crystal & symmetry & case & method & result \\
\hline
CePuO$_4$ & R$\bar{3}$m, no. 166 & - & ML-r²SCAN & ΔE to next VB (same spin) 0.172 eV \\
Hf$_2$TiIn$_8$Ru & P1, no. 1 & - & ML-r²SCAN & interband imaginary permittivity ε″ at 0.75 eV 49.2 \\
Tl$_3$Al(NbO$_4$)$_2$ & C2/m, no. 12 & - & ML-r²SCAN & energy separation between the two lowest conduction bands 0.39 eV \\
CaAc$_2$Y$_2$S$_7$ & P1, no. 1 & - & ML-r²SCAN shifted to the HSE06 gap & Δn (long-wavelength limit) 0.029 \\
InNbF$_6$ & R$\bar{3}$, no. 148 & - & ML-HSE06 & refractive index 1.582 \\
As$_5$Po$_7$I & P$\bar{4}$2$_1$m, no. 113 & - & ML-r²SCAN+rVV10 & energy separation between the two lowest conduction bands 0.09 eV \\
P41212 SiO2(100) on Fm-3m SrS(100) & - & - & ML-r²SCAN+rVV10 with HSE06 band edges & conduction band lineup (SiO$_2$ measured from SrS) 1.63 eV \\
CrBr & C2/m, no. 12 & calculated at 300 K & ML-r²SCAN+rVV10 & median mean free path of heat-carrying phonons 14.4 nm \\